Machine-learning estimates, not calculations

| formula | method | remark | work of separation per unit area [J m-2] |
|---|---|---|---|
| BaPdS2(110) [Cmcm] on top of BaF2(110) [Fm-3m] | ML-predicted r2SCAN+rVV10 | - | 0.6 |
| CuAu(001) [P4/mmm] on top of Tl(10-10) [P6_3/mmc] | ML-predicted r2SCAN+rVV10 | - | 1.93 |
| Pm-3m LaZn(111) on P-421m BaTe3(101) | ML-predicted r2SCAN+rVV10 | this method failed a lab check: work of separation | 2.42 |
| MoN(10-10) [P6_3mc] on top of La2Si2O7(001) [P2_1/c] | ML-predicted r2SCAN+rVV10 | this method failed a lab check: work of separation | 1.58 |